Estimated by a model fitted to DFT

formula	space group	system	method	remark	result
tetragonal SnO	-	hydrogen at an interstitial site paired with beryllium at an interstitial site	ML-HSE	shallow levels aren't counted	E_c − ε(+1/+2) 0.1 eV
monoclinic ZrO2	P21/c	P on Zr's site next to Sb on Zr's site	ML-estimated HSE	shallow levels aren't counted	E_c − ε(+2/+3) 4.99 eV
beta-Ga2O3	#12	gallium monovacancy paired with substitutional calcium on the gallium site	ML-predicted HSE	shallow levels aren't counted	E_c − ε(−2/−1) 2.08 eV
ZnO	-	substitutional manganese on the zinc site paired with substitutional gallium on the zinc site	ML-estimated HSE	shallow levels aren't counted	E_c − ε(+1/+2) 2.08 eV
c-BAs	-	substitutional oxygen on the arsenic site paired with substitutional beryllium on the boron site	ML-HSE	shallow levels aren't counted	E_c − ε(−1/0) 0.58 eV
alpha-quartz SiO2	#154	substitutional zinc on the silicon site paired with substitutional boron on the silicon site	ML-estimated HSE	shallow levels aren't counted	E_c − ε(0/+1) 7.55 eV
AlN	-	substitutional magnesium on the aluminum site paired with substitutional chlorine on the nitrogen site	estimated HSE	shallow levels aren't counted	E_c − ε(0/+1) 0.34 eV
rutile (TiO2)	-	potassium at an interstitial site paired with hydrogen at an interstitial site	ML-predicted HSE	shallow levels aren't counted	E_c − ε(+1/+2) 0.15 eV
Si	-	carbon at an interstitial site paired with substitutional palladium	ML-HSE	shallow levels aren't counted	E_c − ε(0/+1) 0.96 eV
4H-SiC	#186	substitutional zinc on the carbon site paired with substitutional arsenic on the silicon site	ML-predicted HSE	shallow levels aren't counted	E_c − ε(0/+1) 2.4 eV
o-HfO2	#29	nitrogen at an interstitial site paired with an oxygen monovacancy	ML-predicted HSE	shallow levels aren't counted	E_c − ε(0/+1) 1.87 eV
Si2N2O	#36	substitutional yttrium on the silicon site paired with substitutional phosphorus on the silicon site	ML-predicted HSE	shallow levels aren't counted	E_c − ε(−2/0) 1.37 eV
bixbyite In2O3	#206	substitutional sulfur on the oxygen site paired with substitutional nitrogen on the oxygen site	ML-HSE	shallow levels aren't counted	E_c − ε(−1/+1) 0.17 eV
C	Fd-3m	Sc on C's site next to a vacancy of C	estimated HSE	shallow levels aren't counted	E_c − ε(−3/−2) 1.06 eV
HfZrO4	Pc	Al on Zr's site next to Ca on Zr's site, an ordered alloy	ML-predicted HSE	shallow levels aren't counted	E_c − ε(0/+1) 4.86 eV
zinc-blende GaAs	F-43m	Ga on As's site next to Li on Ga's site	surrogate HSE	shallow levels aren't counted	E_c − ε(−2/−1) 0.52 eV